Estimates, from a fitted model

# ML-estimated formation energy [eV per atom]; ML-estimated volume per atom [Å³]; ML-estimated incompressibility [GPa]; ML-estimated total thermal conductivity [W/(m K)]
LiH2F3: -2.20 8.95 24 3.01
NiTe3: -0.19 24.2 55 17.4
Ag3Se2: -0.11 21.6 58 0.384
SnGeO4: -1.96 10.64 220 36.9
Sr7Au3O9F5: -2.55 15.26 90 1.85
Zn3Bi2: -0.02 25.7 46 1.81
Hf3Rh: -0.55 19.90 130 2.63
DyGaNi2: -0.55 16.07 110 19.2